Properties predicted by machine learning for materials that may not exist

We ran ML-r²SCAN with HSE06 band edges on PtSb on BeTe(110) (remark: this method failed a lab check) and found that its n-type Schottky barrier is 1.91 eV.
When NbPt2 on SiGe(110) is calculated with ML-r²SCAN with HSE06 band edges (remark: this method failed a lab check), the n-type Schottky barrier is 0.79 eV.